- Sr₂AlSbS₅ (Cmc2₁): ML-r2SCAN and PBEsol+U electronic permittivity 6.84
- Ge₄Se₃Te (P1̄): ML-r2SCAN and r2SCAN+rVV10 electronic permittivity 15.5